Estimates, from a fitted model

For each compound: ML-estimated highest zone-centre phonon frequency [THz]; ML-estimated melting point T_m [K]; ML-estimated formation enthalpy [eV per atom]
Cl2O4: 33.3, 220, 0.02
Li3Ga3Pb2O10: 21.0, 1300, -1.84
NSc3Sn [Pm-3m]: 14.5, 2200, -1.30
BiGeS [R-3m]: 8.23, 830, -0.26
Ir2LiO6Rb3 [C2/m]: 21.4, 1200, -1.40
BaSrGa4O8: 24.4, 1900, -2.59
Mg2N1.8P0.2O7: 48.3, 840, -1.47
Ba3La2Nb2O12Sr: 23.1, 2200, -3.33
KNLi2: 19.8, 840, -0.25
Sm2Pb2O7 [Fd-3m]: 19.5, 1800, -2.31
CrPRu: 12.7, 1800, -0.57
ZnCd3Cu4Ge2S10: 11.8, 1200, -0.58
Ta2O2F3: 22.6, 1500, -2.93
CoCr2Fe2O8Si: 25.5, 1800, -2.15
Pd(ClO3)2: 34.6, 400, -0.19
Cl6Na2Te: 9.07, 700, -1.28